Estimates, from a fitted model

For each compound: ML-estimated lattice parameter c [nm]; ML-estimated compression modulus [GPa]; ML-estimated thermal conductivity κ [W m⁻¹ K⁻¹]
trigonal LaFeWO6 (space group No. 147): 0.715 131 3.03
RbZnBr3 (space group P63cm): 0.798 13.5 0.55
tetragonal Cu2CdGe0.4Sn0.6Se4 (space group No. 121): 1.178 61 1.99
NdAl1.13Ni0.0264Ge0.8536 (space group I41md): 1.561 82 2.95
Nd0.7La0.3Bi2IO4 (space group P4/mmm): 1.073 69 1.20
hexagonal V0.83Fe0.007Co0.028B2 (space group No. 191): 0.3827 248 62
trigonal ScCoN2 (space group No. 156): 0.839 192 26.4
tetragonal Y3Si2C2 (space group No. 139): 1.349 105 13.8
hexagonal MnVGeCo (space group No. 194): 0.593 178 8.2
tetragonal YbP4Rh4 (space group No. 86): 0.511 175 9.1
tetragonal CrRhCu2 (space group No. 123): 0.4948 159 28.1
tetragonal Ti2In (space group No. 139): 0.658 106 10.0
tetragonal NdCo10W2 (space group No. 139): 0.711 180 11.4
hexagonal Sr7Pd3 (space group No. 186): 1.013 26.6 3.33
K0.05Sc0.95B2 (space group P6/mmm): 0.4097 186 66
hexagonal PdNiAs (space group No. 189): 0.3591 154 11.3